# Output of a DFT surrogate (not simulated directly)

With ML-RPBE, we obtain for the (10-10) surface of Ru2TiGe (P63/mmc) a *CH₃ adsorption energy ΔE from RPBE of 0.50 eV.